At the ML-r2SCAN with HSE06 band edges level, NbIr3 on α-Ga2O3(0001) (remark: this method failed a lab check) shows an electron barrier height of 1.0 eV.